Estimates for ideal, clean interfaces

Formula; Theory; Remark; Result
I-42d MgGeP2(001) on Pca21 CoAsS(010); estimated r2SCAN+rVV10; -; work per unit area to separate the interface into two free surfaces 1.27 J/m^2
rutile IrO2 (110)/orthorhombic W2C (111); estimated r2SCAN+rVV10; -; work per unit area to separate the interface into two free surfaces 4.18 J/m^2
orthorhombic Ni2Ge (100)/bcc Na (110); estimated r2SCAN+rVV10; -; work per unit area to separate the interface into two free surfaces 1.51 J/m^2
olivine-type Ca2GeO4 (100)/tetragonal TeO2 (110); estimated r2SCAN+rVV10; -; work per unit area to separate the interface into two free surfaces 0.84 J/m^2
CrB-type NiB (010)/perovskite Ti3AlN (110); estimated r2SCAN+rVV10; -; work per unit area to separate the interface into two free surfaces 4.24 J/m^2
tetragonal CoGa3 (001)/fcc Au (111); estimated r2SCAN+rVV10; -; work per unit area to separate the interface into two free surfaces 2.59 J/m^2
marcasite-type CuSe2 (010)/C49 ZrSi2 (021); estimated r2SCAN+rVV10; -; work per unit area to separate the interface into two free surfaces 1.17 J/m^2
hexagonal Hf2S (0001)/rhombohedral NaTmS2 (10-14); estimated r2SCAN+rVV10; this method failed a lab check: work of separation; work per unit area to separate the interface into two free surfaces 2.02 J/m^2
bcc Li (110)/cubic Rb2TeCl6 (100); estimated r2SCAN+rVV10; this method failed a lab check: work of separation; work per unit area to separate the interface into two free surfaces 1.24 J/m^2
cubic BaO (100)/tetragonal LaCuOS (101); estimated r2SCAN+rVV10; -; work per unit area to separate the interface into two free surfaces 1.02 J/m^2
Os (0001)/BaO (001) interface; estimated r2SCAN+rVV10; this method failed a lab check: a work of adhesion's change between two substrates; reversible work per unit area to separate the interface into two free surfaces 0.86 J/m^2
Ir (001)/polar orthorhombic hafnia-type HfO2 (100) interface; estimated r2SCAN+rVV10; this method failed a lab check: a work of adhesion's change between two substrates; reversible work per unit area to separate the interface into two free surfaces 1.98 J/m^2
tetragonal TaO2 (101)/rhombohedral Sb2TeSe2 (0001); estimated r2SCAN+rVV10; this method failed a lab check: work of separation; work per unit area to separate the interface into two free surfaces 1 J/m^2
P2/c ScTaO4(010) on Fm-3m PbF2(111); estimated r2SCAN+rVV10; -; work per unit area to separate the interface into two free surfaces 0.93 J/m^2
Ir (111)/Al-terminated AlB2 (0001) interface; estimated r2SCAN+rVV10; this method has passed no lab check, and failed one on pairs that react; reversible work per unit area to separate the interface into two free surfaces 5.09 J/m^2
P63/mmc Zr(0001) on P-3m1 SrMg2Sb2(0001); estimated r2SCAN+rVV10; this method failed a lab check: work of separation; work per unit area to separate the interface into two free surfaces 1.66 J/m^2